{"compound": "LiIn(CO3)2", "space_group": "R-3", "method": "ML-DFT-r2SCAN", "remark": "without LO-TO splitting", "highest phonon wavenumber at q = 0 (without LO–TO splitting) [cm-1]": 1458}
{"compound": "ZnAlAsS", "space_group": "Cc", "method": "ML-DFT-r2SCAN", "remark": "without LO-TO splitting", "highest phonon wavenumber at q = 0 (without LO–TO splitting) [cm-1]": 414}
{"compound": "Sc₆Nb₃C₈", "space_group": "P1̄", "method": "ML-DFT-r2SCAN", "remark": "without LO-TO splitting", "highest phonon wavenumber at q = 0 (without LO–TO splitting) [cm-1]": 773}
{"compound": "HgMg₂Se₃", "space_group": "Cmc2₁", "method": "ML-r2SCAN+rVV10", "remark": "without LO-TO splitting", "highest phonon wavenumber at q = 0 (without LO–TO splitting) [cm-1]": 298}
{"compound": "GeMoWO₈", "space_group": "Pm", "method": "ML-r2SCAN+rVV10", "remark": "without LO-TO splitting", "highest phonon wavenumber at q = 0 (without LO–TO splitting) [cm-1]": 1009}
{"compound": "Lu₃Al₂Bi₃S₁₂O₄₈", "space_group": "C2/c", "method": "ML-DFT-r2SCAN", "remark": "without LO-TO splitting", "highest phonon wavenumber at q = 0 (without LO–TO splitting) [cm-1]": 1341}
{"compound": "CaLaNiTaO₆", "space_group": "Pc", "method": "ML-r2SCAN+U", "remark": "without LO-TO splitting", "highest phonon wavenumber at q = 0 (without LO–TO splitting) [cm-1]": 785}
{"compound": "Ti₂V₇Mo₃Pt₂₄", "space_group": "Pmmm", "method": "ML-DFT-r2SCAN", "remark": "without LO-TO splitting", "highest phonon wavenumber at q = 0 (without LO–TO splitting) [cm-1]": 254}